Estimates for ideal, clean interfaces

Calculations on Ga(100) (Cmce) deposited on TiRu(111) (Pm-3m) with surrogate r²SCAN+rVV10 yield an ideal work of separation of 4.2 J/m^2.
With surrogate r²SCAN+rVV10, we obtain for Ca4As2O(001) (I4/mmm) deposited on CrN(100) (Fm-3m) an ideal work of separation of 1.1 J/m^2.
Calculations on CrN(100) (Fm-3m) deposited on HfSiO4(110) (I4_1/amd) with surrogate r²SCAN+rVV10 yield an ideal work of separation of 1.4 J/m^2.
Calculations on Mo(111) (Im-3m) deposited on CdCl2(0001) (R-3m) with surrogate r²SCAN+rVV10 (remark: this method failed a lab check: work of separation) yield an ideal work of separation of 0.6 J/m^2.
With surrogate r²SCAN+rVV10, we obtain for TaTe2(20-1) (C2/m) deposited on Ho(0001) (P6_3/mmc) an ideal work of separation of 2 J/m^2.
Calculations on LuRh2(110) (Fd-3m) deposited on Ag(111) (Fm-3m) with surrogate r²SCAN+rVV10 yield an ideal work of separation of 2.7 J/m^2.
Calculations on CsH(110) (Fm-3m) deposited on ZrO2(110) (Fm-3m) with surrogate r²SCAN+rVV10 yield an ideal work of separation of 1.1 J/m^2.
With surrogate r²SCAN+rVV10, we obtain for Ta3N5(001) (Cmcm) deposited on RbErO2(0001) (R-3m) an ideal work of separation of 0.5 J/m^2.
With surrogate r²SCAN+rVV10, we obtain for P42/mnm Ti2N(110) on I41md NbP(103) an ideal work of separation of 3.7 J/m^2.
Calculations on K(110) on MgB-ended MgB2(10−14) (aluminium diboride structure) with surrogate r²SCAN+rVV10 (remark: this method has passed no lab check, and failed one on pairs that react) yield an ideal work of separation of 0.9 J/m^2.
With surrogate r²SCAN+rVV10, we obtain for AgI(110) (F-43m) deposited on InGaSb2(112) (P-4m2) [zincblende (110)] an ideal work of separation of 0.7 J/m^2.
Calculations on CoGe(110) (C2/m) deposited on NiAs(10-11) (P6_3/mmc) with surrogate r²SCAN+rVV10 yield an ideal work of separation of 3 J/m^2.
Calculations on Fd-3m SrPd2(100) on Fm-3m Au(111) with surrogate r²SCAN+rVV10 yield an ideal work of separation of 2.3 J/m^2.
With surrogate r²SCAN+rVV10, we obtain for In(110) (I4/mmm) deposited on Hf3AlN(001) (Cmcm) an ideal work of separation of 2.2 J/m^2.
Calculations on Ta2N(0001) (P-31m) deposited on LaCd(111) (Pm-3m) with surrogate r²SCAN+rVV10 yield an ideal work of separation of 2.8 J/m^2.
Calculations on Pnma Ca2SiO4(110) on P-3m1 HfSe2(0001) with surrogate r²SCAN+rVV10 yield an ideal work of separation of 0.3 J/m^2.
Calculations on AlF3(10-14) (R-3c) deposited on RuSi(100) (P2_13) with surrogate r²SCAN+rVV10 yield an ideal work of separation of 0.5 J/m^2.
With surrogate r²SCAN+rVV10, we obtain for Al(111) (Fm-3m) deposited on InGaO3(0001) (P6_3/mmc) (remark: this method failed a lab check: work of separation) an ideal work of separation of 1.8 J/m^2.
Calculations on I41/amd MoB(001) on Cmcm SrSn(001) with surrogate r²SCAN+rVV10 yield an ideal work of separation of 1.8 J/m^2.
Calculations on Ni2Ge(101) (Pnma) deposited on InS(010) (Pnnm) with surrogate r²SCAN+rVV10 (remark: this method failed a lab check: work of separation) yield an ideal work of separation of 1.8 J/m^2.
With surrogate r²SCAN+rVV10, we obtain for LaCu2(10-10) (P6/mmm) deposited on YCuS2(001) (Pnma) (remark: this method failed a lab check: work of separation) an ideal work of separation of 1.3 J/m^2.
With surrogate r²SCAN+rVV10, we obtain for ThNi2(10-10) (P6/mmm) deposited on NiSb2(110) (Pnnm) an ideal work of separation of 3.7 J/m^2.
With surrogate r²SCAN+rVV10, we obtain for Pd(110) (Fm-3m) deposited on AlGaN2(100) (Pmc2_1) [wurtzite (11-20)] (remark: this method failed a lab check: work of separation) an ideal work of separation of 2.4 J/m^2.
With surrogate r²SCAN+rVV10, we obtain for P4mm PbTiO3(100) on P213 FeSi(100) an ideal work of separation of 1.8 J/m^2.
With surrogate r²SCAN+rVV10, we obtain for ScPt(111) (Pm-3m) deposited on In(101) (I4/mmm) an ideal work of separation of 2.3 J/m^2.
With surrogate r²SCAN+rVV10, we obtain for Ru(10-10) (P6_3/mmc) deposited on BaHCl(001) (P4/nmm) (remark: this method failed a lab check: work of separation) an ideal work of separation of 1.1 J/m^2.
With surrogate r²SCAN+rVV10, we obtain for LaCu2(0001) (P6/mmm) deposited on Tm(0001) (P6_3/mmc) an ideal work of separation of 3 J/m^2.
Calculations on TiN(100) (Fm-3m) deposited on YbPd(110) (Pm-3m) with surrogate r²SCAN+rVV10 yield an ideal work of separation of 1.5 J/m^2.
With surrogate r²SCAN+rVV10, we obtain for MoB2(10-14) (R-3m) deposited on NbN(100) (Fm-3m) an ideal work of separation of 2.9 J/m^2.
With surrogate r²SCAN+rVV10, we obtain for P42/mnm ZnSb2O6(100) on P41212 TeO2(101) an ideal work of separation of 0.9 J/m^2.
Calculations on C2/m Nb2Se(001) on P21/m TiS3(101) with surrogate r²SCAN+rVV10 (remark: this method failed a lab check: work of separation) yield an ideal work of separation of 0.7 J/m^2.
With surrogate r²SCAN+rVV10, we obtain for Mo(110) (Im-3m) deposited on Ta2N(10-10) (P-31m) an ideal work of separation of 4.4 J/m^2.